A machine-learned model estimated all of the following values to approximate the stated functional; they are not calculations or measurements. Some random noise has been added.

The entry for a single O interstitial held at a complex of one vacancy and one Se on adjoining lattice sites in silicon (remark: all defects neutral) records the surrogate HSE06 stepwise interstitial binding energy as 2.3 eV.
This section concerns V(110) in contact with La2SiO5(-101) (X1 oxyorthosilicate structure) across an interface containing Mg at 8.3 atoms per nm² (remark: not checked against measurements), whose work of separation (relaxed, with the impurity staying on whichever surface gives the lower energy) in surrogate r2SCAN is 0.95 J/m².
Density functional theory with surrogate r2SCAN puts the segregation energy per atom (most stable interface position minus a position inside the semiconductor) for substitutional N where TiAl meets Si(110) (remark: an idealized interface) at -2.8 eV.
What does surrogate r2SCAN give for the interfacial dopant segregation energy of S substituting for Si at the plane of contact between Ti2In5 and Si(111) (remark: an idealized interface)? -2.38 eV.
The sequential binding energy (energy with which the preformed neutral cluster holds one further neutral interstitial) obtained with surrogate HSE06 for a vacancy with four N on neighbouring lattice sites in Ge (Fd-3m) after capturing Pd at an interstitial site is 0.9 eV.
As for ZrO2 (P21/c) with C at a site normally held by Zr sitting right next to the Te-on-O substitution, the neutral-pair binding energy with surrogate HSE06 comes out at about 2.06 eV.
Surrogate HSE06 neutral-state binding energy for the defect formed when a vacancy on the Si sublattice captures interstitial Zn in SiO2: about 7.99 eV.
For a system consisting of Au at an interstitial site at the boundary between Ge(111) and a film of V3Rh (remark: an idealized interface), the surrogate r2SCAN energy of segregation (dopant at the optimal interface site minus dopant in the semiconductor) is about -3.22 eV.
The binding energy (drop in energy from two distant neutral defects to one neutral pair) that surrogate HSE06 assigns to the La_Zn substitutional defect as a nearest neighbour of substitutional N on the O site in wurtzite ZnO is 2.1 eV.
